Estimated by a model fitted to DFT

ML-r2SCAN+rVV10 run on D03 Fe3Si (111) deposited on cubic FeNi3 (110) finished: separation work = 5.4 J m-2